A fitted model's guesses.

SrSb2F12 in P-1 by ML-r²SCAN and r²SCAN+rVV10 → static dielectric constant 5.9
AuP5 in Pna21 by ML-r2SCAN → static dielectric constant 15